The numbers that follow are not calculations or measurements: all are machine-learned estimates of what the specified method would give. Some random noise has been added.

Turning to one F atom in place of a host O atom and the H-on-O substitution side by side in Al2O3 (R-3c), the ML-predicted HSE06 neutral-pair binding energy amounts to about 2.99 eV.
For one Be atom in place of a host Si atom at the plane of contact between Pd (fcc) and SiGe(001) (remark: an idealized interface), the minimum segregation energy (interface minus semiconductor interior, at the most favourable site) at the ML-predicted r2SCAN level of theory is about -1.0 eV.
We report the ML-predicted r2SCAN segregation energy per dopant atom for the N_Si substitutional defect at the interface of C49-TiSi2 on SiGe(001) (remark: an idealized interface) as -3.4 eV.
For As at a site normally held by Si as a nearest neighbour of Fe at an interstitial site in SiGe (F-43m), the pair binding energy (energy of the isolated neutral defects minus that of the neutral pair) at the ML-predicted HSE06 level of theory is 0.0 eV.
The ML-predicted r2SCAN+rVV10 data give the work of separation (relaxed separated slabs minus the joined interface, per unit area, with the impurity on its preferred side) for the TiAl(101)/HfO2(-111) (baddeleyite structure) interface with 0.90 ML of N (remark: this method failed a lab check: a work of adhesion's change between two substrates) as about 1.7 J/m2.
Property: neutral-state binding energy; system: a complex of substitutional Cl on the O site and the Cd-on-Zr substitution at nearest-neighbour separation in monoclinic ZrO2; ML-predicted HSE06 value: 5.6 eV.
ML-predicted r2SCAN predicts the segregation energy (negative when the best interface site is more stable than a site inside the semiconductor) for CaSi on SiGe(001) with the Cl_i defect at the interface (remark: an idealized interface) to be -4.1 eV.
The value we adopt for the ML-predicted r2SCAN relaxed interfacial work of separation of NiAl(110) on Y-ended YB2(11-21) (aluminium diboride structure) with N at an areal density of 7.7 nm^-2 where the two meet (remark: not checked against measurements) is 0.4 J/m2.
